{"formula": "Ca2InAlTe5", "sg": "Cmc21", "xc": "ML-r2SCAN with spin–orbit coupling", "r²SCAN bandgap including SOC [eV]": 0.95}